Learned estimates of DFT results for possibly hypothetical materials (not calculations):

Al3 Sb3 Si4 (space group C2)
functional: ML-r2SCAN+rVV10
m$_h$*: 0.38 m_e

K3 O3 P1 S1 (space group R3c)
functional: ML-r2SCAN meta-GGA
m$_h$*: 20.4 m_e

Ge2 Mg1 O5 (space group Pnma)
functional: ML-r2SCAN meta-GGA
m$_h$*: 5.8 m_e

Fe1 In3 Mg4 O10 (space group P-1)
functional: ML-r2SCAN+rVV10
m$_h$*: 6.6 m_e

Ag3I2F (space group Cmc21)
functional: ML-r2SCAN meta-GGA
m$_h$*: 1.31 m_e

C$_2$H$_{12}$N$_6$O$_6$Se$_2$Zn (space group Fdd2)
functional: ML-r2SCAN+rVV10
m$_h$*: 7.1 m_e

Bi1 K1 O2 (space group R-3m)
functional: ML-r2SCAN+rVV10
m$_h$*: 1.60 m_e

As2 Li2 Sn1 (space group Ibam)
functional: ML-r2SCAN meta-GGA
m$_h$*: 0.52 m_e

NbCr(NH3)4O4 (space group I41/amd)
functional: ML-r2SCAN+rVV10
m$_h$*: 12.0 m_e

Ga4SnSb2S (space group I-42m)
functional: ML-r2SCAN+rVV10
m$_h$*: 0.32 m_e

As2 Ba5 O1 Pt1 (space group Cmc2$_1$)
functional: ML-r2SCAN+rVV10
m$_h$*: 0.87 m_e

La1 P1 Se5 Ti1 (space group P2$_1$)
functional: ML-r2SCAN+rVV10
m$_h$*: 2.09 m_e

Nb3Zn3FeO10F4 (space group Pc)
functional: ML-r2SCAN+U
m$_h$*: 6.9 m_e

Ga1 Lu2 O6 Sc1 (space group P2$_1$/c)
functional: ML-r2SCAN meta-GGA
m$_h$*: 2.45 m_e

Br4 Cl3 Sb3 Se1 (space group P3m1)
functional: ML-r2SCAN+rVV10
m$_h$*: 2.93 m_e

C$_8$H$_7$BrClNO (space group P2$_1$/c)
functional: ML-r2SCAN+rVV10
m$_h$*: 6.5 m_e